These calculated values have been blurred a little, so none is exact

1. gallium mononitride (GaN), Ge atom occupying a Ga lattice site paired with an O atom occupying a N lattice site (Ge_Ga–O_N): approximate HSE06 E(0/+2) - E_VBM 2.26 eV
2. monoclinic hafnium(IV) oxide (space group P2₁/c), Si atom occupying a Hf lattice site paired with a Hf vacancy defect (Si_Hf–Vac_Hf): approximate HSE06 (remark: the host may rearrange around Si_Hf–v_Hf(0); Si_Hf–v_Hf can rearrange into a lower defect; the host may rearrange around v_Hf(0)) binding energy (Si_Hf⁰ + Vac_Hf⁰ → (Si_Hf-Vac_Hf)⁰, energy released on pairing) 0.8 eV
3. wurtzite AlN (space group P63mc), Be on Al's site next to Be on Al's site: approximate HSE06 binding energy (Be_Al⁻¹ + Be_Al⁻¹ → (Be_Al-Be_Al)⁻², energy released on pairing) -0.68 eV
4. indium gallium zinc oxide (InGaZnO₄) (space group P2/m), Ga-on-Zn antisite defect paired with a native O interstitial (Ga_Zn–Oᵢ), ordered alloy phase: approximate HSE06 binding energy (Ga_Zn⁺¹ + Oᵢ⁰ → (Ga_Zn-Oᵢ)⁺¹, energy released on pairing) 0.19 eV
5. theta-Al2O3 (space group C2/m), Hf on Al's site next to a vacancy of Al: approximate HSE06 (remark: v_Al(-3) may not be converged) binding energy (EF = Ev + Eg/2, energy released on pairing) 1.64 eV
6. 3C-SiC (space group F-43m), C on Si's site next to O on C's site: approximate HSE06 binding energy (C_Si⁰ + O_C⁺² → (C_Si-O_C)⁺², energy released on pairing) 1.36 eV
7. romarchite (tin(II) oxide), K atom occupying a Sn lattice site paired with a Na atom occupying a Sn lattice site (K_Sn–Na_Sn): approximate HSE06 binding energy (K_Sn⁻¹ + Na_Sn⁻¹ → (K_Sn-Na_Sn)⁻², energy released on pairing) -0.74 eV
8. gallium sesquioxide (Ga₂O₃) (space group C2/m), Ge interstitial migration, β-phase, q=+4: approximate r2SCAN (remark: In r2SCAN a form with the displaced host atom further from the guest, or the host further rearranged, lies up to 0.1 eV below the lowest compact form) migration energy barrier along the [0 0 1] direction 0.8 eV